ML estimates for materials that may not exist (not calculations):

ML-r²SCAN gives Ba$_{2}$ZnGa$_{3}$Si$_{4}$ (P-4m2, #115) a density of states at the Fermi energy of 0.242 per eV per atom.
ML-r²SCAN with spin–orbit coupling predicts that KMgBr$_{3}$ (P-31m, #162) has a conduction-band spin splitting Δ$_{c}$ of 0.0 meV.